Machine-learning estimates, not calculations

bixbyite In2O3 [Ia-3], nearest-neighbour configuration of the Al-on-In substitution and Mn at an interstitial site; ML-estimated HSE06; E_B (neutral) 0.4 eV